Estimated by a model fitted to DFT

We ran ML-predicted r²SCAN+rVV10 on Tl(10-10) [P63/mmc] deposited on Ta2Se(001) [P4/nmm] and found that its ideal work of separation is 0.56 J m-2.

We ran ML-predicted r²SCAN+rVV10 on Al(111) on FeB-structured TiSi(110) (remark: this method has passed no lab check, and failed one on pairs that react) and found that its ideal work of separation is 2.1 J m-2.

When CoGe(110) [C2/m] deposited on ScB2(11-20) [P6/mmm] is calculated with ML-predicted r²SCAN+rVV10, the ideal work of separation is 3.85 J m-2.

When CoGa(110) [Pm-3m] deposited on Th(111) [Fm-3m] is calculated with ML-predicted r²SCAN+rVV10, the ideal work of separation is 3.05 J m-2.

When P4/nmm ZrS(001) on Fd-3m LaRh2(100) is calculated with ML-predicted r²SCAN+rVV10, the ideal work of separation is 1.83 J m-2.

When FeNi3(100) [Pm-3m] deposited on MnPt(110) [P4/mmm] is calculated with ML-predicted r²SCAN+rVV10, the ideal work of separation is 4.3 J m-2.

We ran ML-predicted r²SCAN+rVV10 on I4/mmm TiAl3(001) on P-6m2 MoP(0001) and found that its ideal work of separation is 5.05 J m-2.

When Rh2P(100) [Fm-3m] deposited on ScSb(100) [Fm-3m] is calculated with ML-predicted r²SCAN+rVV10, the ideal work of separation is 3.09 J m-2.

When TaSi2(10-10) [P6422] deposited on AgAlTe2(101) [I-42d] is calculated with ML-predicted r²SCAN+rVV10 (remark: this method failed a lab check: work of separation), the ideal work of separation is 1.37 J m-2.

We ran ML-predicted r²SCAN+rVV10 on Pm-3m LaPd3(100) on I4/mmm Hf3Te2(001) and found that its ideal work of separation is 1.37 J m-2.

We ran ML-predicted r²SCAN+rVV10 on Mg(10-11) [P63/mmc] deposited on FePt(101) [P4/mmm] and found that its ideal work of separation is 2.82 J m-2.

When R-3c Ti2O3(01-12) on P-6m2 WN(0001) is calculated with ML-predicted r²SCAN+rVV10, the ideal work of separation is 3.97 J m-2.